Estimates, from a fitted model

# ML-estimated E_g [eV]; ML-estimated formation enthalpy [eV atom⁻¹]; ML-estimated highest phonon frequency [meV]; ML-estimated average volume per atom [Å³]
Cs3Er3P4S16: 3.11, -1.29, 72, 27
CsPbI2.49Br0.51: 1.94, -1.14, 15, 45
GaAs0.8Bi0.2: 0.50, -0.31, 33, 24
K3Bi2Br9: 2.63, -1.29, 24, 36
AlBTe4As2: 1.11, -0.20, 73, 27
Tl2Se0.3Te2.7: 0.51, -0.18, 21, 33
I4/m K2In1.92Cs0.08Cl6: 3.30, -1.65, 35, 30
Cmcm CsCuCoS3: 1.01, -0.73, 52, 24